Values estimated by a neural network for possibly hypothetical materials (not first-principles results)

- CaPdC2O6 [R-3], at 300 K: ML-r²SCAN isotopically pure lattice thermal conductivity 5.8 W/m-K
- IrInLi2S4 [P2_1/m]: ML-r²SCAN average LTC at room temperature excluding isotope scattering, from r2SCAN Boltzmann transport calculations 3.7 W/m-K